Estimates for ideal, clean interfaces

Q: What does ML-predicted r2SCAN+rVV10 give for a Fm-3m Pd (111)/I4/mmm K2HgO2 (110) junction (remark: this method failed a lab check: work of separation)?
A: The work per unit area to separate the interface into two free surfaces is 1.06 J/m^2.

Q: What does ML-predicted r2SCAN+rVV10 give for P63/mmc Ru(10-11) on P42/nmc HfO2(100) (remark: this method failed a lab check: work of separation)?
A: The work per unit area to separate the interface into two free surfaces is 1.71 J/m^2.

Q: What does ML-predicted r2SCAN+rVV10 give for Pmmn RuB2(001) on R-3c GaF3(10-14) (remark: this method failed a lab check: work of separation)?
A: The work per unit area to separate the interface into two free surfaces is 1.15 J/m^2.

Q: What does ML-predicted r2SCAN+rVV10 give for a Fd-3m Ge (111)/Pm-3m KZnF3 (100) junction?
A: The work per unit area to separate the interface into two free surfaces is 0.71 J/m^2.

Task: estimate the ML-predicted r2SCAN+rVV10 result for a P6_3/mmc Ta2AlC (0001)/Pnma LaGaO3 (110) junction (remark: this method failed a lab check: work of separation).
Answer: work per unit area to separate the interface into two free surfaces 2.62 J/m^2

Q: What does ML-predicted r2SCAN+rVV10 give for a Pm-3m Ti3AlC (100)/Fd-3m CoAl2O4 (100) junction (remark: this method failed a lab check: work of separation)?
A: The work per unit area to separate the interface into two free surfaces is 3.24 J/m^2.

Q: What does ML-predicted r2SCAN+rVV10 give for TiAl(101) on SiC(110) (zinc blende structure) (remark: this method failed its lab check)?
A: The reversible work per unit area to separate the interface into two free surfaces is 3.46 J/m^2.

Task: estimate the ML-predicted r2SCAN+rVV10 result for a P6_3/mmc Ti2AlN (0001)/R-3m RbDyO2 (0001) junction (remark: this method failed a lab check: work of separation).
Answer: work per unit area to separate the interface into two free surfaces 0.4 J/m^2

Task: estimate the ML-predicted r2SCAN+rVV10 result for a Pm-3m VIr3 (110)/Fm-3m NaCl (100) junction (remark: this method failed a lab check: work of separation).
Answer: work per unit area to separate the interface into two free surfaces 0.7 J/m^2

Task: estimate the ML-predicted r2SCAN+rVV10 result for a Pm-3n Nb3Sn (110)/Fm-3m CaF2 (110) junction (remark: this method failed a lab check: work of separation).
Answer: work per unit area to separate the interface into two free surfaces 1.01 J/m^2

Q: What does ML-predicted r2SCAN+rVV10 give for a P6_3/mmc Ta4AlC3 (0001)/Fm-3m NbN (100) junction?
A: The work per unit area to separate the interface into two free surfaces is 3.15 J/m^2.

Task: estimate the ML-predicted r2SCAN+rVV10 result for a F-43m AlP (110)/I4_1/a BaWO4 (001) junction.
Answer: work per unit area to separate the interface into two free surfaces 0.85 J/m^2

Task: estimate the ML-predicted r2SCAN+rVV10 result for an I-4 Ti3Ge (110)/Pnma CoB (001) junction.
Answer: work per unit area to separate the interface into two free surfaces 4.15 J/m^2

Q: What does ML-predicted r2SCAN+rVV10 give for a P4/mmm TiAl (101)/I4/mmm BaO2 (110) junction (remark: this method failed a lab check: work of separation)?
A: The work per unit area to separate the interface into two free surfaces is 3.17 J/m^2.

Task: estimate the ML-predicted r2SCAN+rVV10 result for a R3m BaTiO3 (11-20)/Fm-3m SrF2 (110) junction.
Answer: work per unit area to separate the interface into two free surfaces 0.91 J/m^2

Q: What does ML-predicted r2SCAN+rVV10 give for a P-3m1 Sb2Te (0001)/P6_3/mmc MnAs (10-11) junction?
A: The work per unit area to separate the interface into two free surfaces is 0.88 J/m^2.

Q: What does ML-predicted r2SCAN+rVV10 give for a P4/mbm Mo3B2 (201)/F-43m CdSe (110) junction (remark: this method failed a lab check: work of separation)?
A: The work per unit area to separate the interface into two free surfaces is 1.76 J/m^2.

Q: What does ML-predicted r2SCAN+rVV10 give for a Pm-3m PrHg (100)/P6/mmm ZrB2 (0001) junction?
A: The work per unit area to separate the interface into two free surfaces is 3.98 J/m^2.

Task: estimate the ML-predicted r2SCAN+rVV10 result for a R-3 La4Ti3O12 (01-12)/Pnma LaFeO3 (110) junction.
Answer: work per unit area to separate the interface into two free surfaces 2.25 J/m^2

Q: What does ML-predicted r2SCAN+rVV10 give for Pm-3m ThTe(100) on Pm-3m CuAu3(100)?
A: The work per unit area to separate the interface into two free surfaces is 3.78 J/m^2.

Q: What does ML-predicted r2SCAN+rVV10 give for a P-31m Ta2N (10-10)/I4/mmm Mn2Au (110) junction?
A: The work per unit area to separate the interface into two free surfaces is 3.13 J/m^2.

Task: estimate the ML-predicted r2SCAN+rVV10 result for a Pnma IrSi (011)/P6/mmm SrAg5 (10-10) junction.
Answer: work per unit area to separate the interface into two free surfaces 2.4 J/m^2

Q: What does ML-predicted r2SCAN+rVV10 give for the Al3Sc (111)/NiGe (111) interface (remark: this method has passed no lab check, and failed one on pairs that react)?
A: The reversible work per unit area to separate the interface into two free surfaces is 2.36 J/m^2.

Task: estimate the ML-predicted r2SCAN+rVV10 result for a Pm-3m PrMg (100)/I4/mmm Sr4As2O (001) junction (remark: this method failed a lab check: work of separation).
Answer: work per unit area to separate the interface into two free surfaces 0.89 J/m^2